{"compound": "melt-quenched amorphous Zr–Sb (19 at.% Zr and 81 at.% Sb, 2.244 g/cc)", "method": "ML-r2SCAN+rVV10", "remark": "a learned potential made the glass", "E_form [eV/atom]": -0.08}
{"compound": "Mo2RuAl4B2 (molybdenum ruthenium aluminum boride)", "space_group": "Pmmn", "method": "ML-r2SCAN meta-GGA", "plasma frequency ωp [eV]": 2.65}
{"compound": "Ni2GeO3 (010) surface", "space_group": "Cc", "method": "ML-r2SCAN meta-GGA", "ΔE_H* (r2SCAN) [eV]": 0.09}
{"compound": "YZn2 intermetallic", "space_group": "Imma", "method": "ML-r2SCAN meta-GGA", "predicted E_gap [eV]": 0.00}
{"compound": "GaAs1−xSbx (x = 0.5)–In0.75Al0.25As0.5Sb0.5 heterointerface (substrate: GaAs0.5Sb0.5(001))", "method": "ML-HSE06+SOC", "remark": "this method failed a lab check", "Ec(second layer) - Ec(first layer) [eV]": -0.02}
{"compound": "amorphous B49Si37H9C5 at 1.872 g/cm³", "method": "ML-r2SCAN+rVV10", "remark": "a learned potential made the glass", "Young's modulus (Y) [GPa]": 103}
{"compound": "Ba2MoO5", "space_group": "I4mm", "method": "ML-HSE06 hybrid DFT", "predicted E_gap [eV]": 4.09}
{"compound": "NiTbBC", "space_group": "P4/nmm", "method": "ML-r2SCAN meta-GGA", "elastic shear modulus [GPa]": 96}
{"compound": "AlTe (aluminum telluride)", "space_group": "R3m", "method": "ML-r2SCAN meta-GGA", "hole effective mass mp* [m0]": 0.41}
{"compound": "single-layer MoSSe (Se side down) contacted by Pb (100)", "method": "ML-r2SCAN+rVV10 with HSE06 band edges", "remark": "this method failed a lab check", "electron barrier height [eV]": 0.64}
{"compound": "β-Ga2O3/β-Al0.75Y0.25GaO3 on β-Ga2O3(001)", "method": "an ML model of a dielectric-dependent hybrid+SOC", "remark": "this method failed a lab check", "Ec(second layer) - Ec(first layer) [eV]": 0.87}
{"compound": "P-3m1 CaI2(0001) on P42/mnm GeO2(110)", "method": "ML-r2SCAN+rVV10", "remark": "this method failed a lab check", "work of separation (WoS) [J/m^2]": 0.23}
{"compound": "single-layer WSSe (Se side down) contacted by Nb2CS2", "method": "ML-r2SCAN+rVV10 with HSE06 band edges", "remark": "this method failed a lab check", "electron barrier height [eV]": 1.97}
{"compound": "Mg4Be3Ag3Ru intermetallic", "space_group": "Pmmn", "system": "(021) facet", "method": "ML-r2SCAN meta-GGA", "surface energy per unit area [J/m^2]": 1.18}
{"compound": "Lu5Si3–Ge (001) interface", "method": "ML-r2SCAN meta-GGA", "interface energy [J/m^2]": -0.09}
{"compound": "NdTe (100) contact on ε-GaSe (0001)", "method": "ML-r2SCAN+rVV10 with HSE06 band edges", "remark": "this method failed a lab check; 4f levels left out", "electron barrier height [eV]": 0.28}